A fitted model's guesses for known or invented materials (not simulated directly):

Q: What does ML-r2SCAN meta-GGA give for a neutral Ca vacancy defect in calcium monosilicide (space group Cmcm) (Ca-rich conditions)?
A: The formation enthalpy is 2.20 eV.

Q: What does ML-r2SCAN meta-GGA give for a neutral Sc vacancy in W2Cr3Sc2 (space group P2/m) (Sc-rich)?
A: The formation enthalpy is 2.89 eV.

Q: What does ML-r2SCAN+U give for a neutral O vacancy defect in NaTlRhMo2O15P3 (space group Pmn21) (O-rich conditions)?
A: The formation enthalpy is 3.17 eV.

Task: estimate the ML-r2SCAN meta-GGA result for a neutral C vacancy defect in AlCrVC (space group R3m) (C-rich conditions).
Answer: formation enthalpy 1.54 eV